Estimated by a model fitted to DFT

ML-HSE06 predicts that the Ga_As substitutional defect and the C-on-Ga substitution on neighbouring sites in zinc-blende GaAs (remark: shallow levels aren't counted) has a 0/-1 thermodynamic level (from VBM) of 0.47 eV.
ML-estimated HSE06 predicts that S at a site normally held by Se and substitutional Ti on the W site side by side in bulk 2H-WSe2 (remark: shallow levels aren't counted) has a transition level above valence band (0/-1) of 0.19 eV.
ML-predicted HSE06 predicts that a vacant hafnium site next to a K_i interstitial in monoclinic HfO2 (remark: shallow levels aren't counted) has a ε(0/-1) − E_V of 1.56 eV.
surrogate HSE06 predicts that a Sr atom occupying an Al site beside a Sn_Al substitution in wurtzite AlN (remark: shallow levels aren't counted) has a +1/0 level relative to the VBM of 0.85 eV.